Estimated by a model fitted to DFT

ML-predicted HSE06 run on HfZrO4 in Pc, Li on Hf's site next to Si on Hf's site, an ordered alloy (remark: shallow levels aren't counted) finished: (-3/-5) thermodynamic transition level above the valence band edge = 5.52 eV
estimated HSE06 run on alpha-quartz SiO2 in P3221, Mg on Si's site next to Sr on Si's site (remark: shallow levels aren't counted) finished: (0/-1) thermodynamic transition level above the valence band edge = 3.05 eV
ML-estimated HSE06 run on diamond-cubic Ge in Fd-3m, Ga on Ge's site next to interstitial Fe (remark: shallow levels aren't counted) finished: (+1/0) thermodynamic transition level above the valence band edge = 0.06 eV
ML-HSE06 run on cubic InP in No. 216, Co–S defect pair (Co_i–S_P) (remark: shallow levels aren't counted) finished: (+2/0) thermodynamic transition level above the valence band edge = 1.34 eV
surrogate HSE06 run on diamond cubic Si in Fd-3m, interstitial F next to interstitial vanadium (V, which isn't a vacancy) (remark: shallow levels aren't counted) finished: (+2/+1) thermodynamic transition level above the valence band edge = 0.05 eV
surrogate HSE06 run on 2H-WSe2, C–F defect pair (C_i–F_Se) (remark: shallow levels aren't counted) finished: (+1/0) thermodynamic transition level above the valence band edge = 1.09 eV
ML-HSE06 run on 4H-SiC, Si–Sb defect pair (Si_C–Sb_C) (remark: shallow levels aren't counted) finished: (+2/+1) thermodynamic transition level above the valence band edge = 0.38 eV
surrogate HSE06 run on InGaZnO4 in No. 10, N–S defect pair (N_i–S_O), compositionally ordered alloy finished: pairing energy for (S_O-N_i)^{•••} formed from S_O^{••} + N_i^{•} (isolated defects minus complex) = 0.67 eV
ML-estimated HSE06 run on rutile GeO2, Nb–F defect pair (Nb_Ge–F_O) (remark: shallow levels aren't counted) finished: (+2/0) thermodynamic transition level above the valence band edge = 3.64 eV
ML-estimated HSE06 run on anatase TiO2 in No. 141, Ge–Ga defect pair (Ge_Ti–Ga_Ti) finished: pairing energy for Fermi level in the middle of the gap (isolated defects minus complex) = 0.06 eV
estimated r2SCAN run on zinc blende GaP in No. 216, As_i migration, triply positive finished: migration barrier = 1.54 eV
surrogate HSE06 run on rhombohedral LaAlO3, Ta–Si defect pair (Ta_La–Si_Al) finished: pairing energy for (Si_Al-Ta_La)^{••} formed from Si_Al^{•} + Ta_La^{•} (isolated defects minus complex) = 0 eV
surrogate HSE06 run on HfO2 in Pca21, Lu on Hf's site next to a vacancy of Hf finished: pairing energy for (Lu_Hf-V_Hf)′′′ formed from Lu_Hf′ + V_Hf′′ (isolated defects minus complex) = -0.08 eV
estimated HSE06 run on zinc blende Si0.5Ge0.5 in No. 216, S–As defect pair (S_Si–As_Si), compositionally ordered alloy finished: pairing energy for Fermi level at the valence band maximum (isolated defects minus complex) = -0.54 eV
ML-HSE06 run on wurtzite AlN, Co–Sc defect pair (Co_i–Sc_Al) finished: pairing energy for (Sc_Al-Co_i)^{•••} formed from Sc_Al^{×} + Co_i^{•••} (isolated defects minus complex) = 0.15 eV
ML-predicted HSE06 run on beta-Ga2O3 in C2/m, Ti on Ga's site next to Ti on Ga's site finished: pairing energy for (Ti_Ga-Ti_Ga)^{×} formed from Ti_Ga^{×} + Ti_Ga^{×} (isolated defects minus complex) = 0 eV
ML-HSE06 run on 2H-MoS2 in No. 194, Mg–Al defect pair (Mg_Mo–Al_Mo) finished: pairing energy for Fermi level at the valence band maximum (isolated defects minus complex) = 0.83 eV
ML-predicted r2SCAN run on rutile SnO2 in No. 136, Pd_i migration, singly positive finished: migration barrier = 0.37 eV
ML-estimated HSE06 run on 2H-WS2, Cu–Be defect pair (Cu_i–Be_i) (remark: shallow levels aren't counted) finished: (+2/+1) thermodynamic transition level above the valence band edge = 0.09 eV
ML-HSE06 run on CuAu-type In0.5Ga0.5As, F–Be defect pair (F_i–Be_In), compositionally ordered alloy finished: pairing energy for Fermi level in the middle of the gap (isolated defects minus complex) = 0.35 eV
surrogate HSE06 run on α-Al2O3 in No. 167, vacancy–Sc defect pair (V_Al–Sc_Al) (remark: shallow levels aren't counted) finished: (+1/0) thermodynamic transition level above the valence band edge = 0.97 eV
ML-HSE06 run on BN in F-43m, Sc on B's site next to a vacancy of N (remark: shallow levels aren't counted) finished: (+3/+2) thermodynamic transition level above the valence band edge = 0.47 eV
ML-estimated HSE06 run on wurtzite GaN in No. 186, Ni–Cl defect pair (Ni_i–Cl_i) (remark: shallow levels aren't counted) finished: (0/-1) thermodynamic transition level above the valence band edge = 2.69 eV
estimated r2SCAN run on tetragonal ZrO2 in No. 137, S_i migration, doubly positive finished: migration barrier = 1.43 eV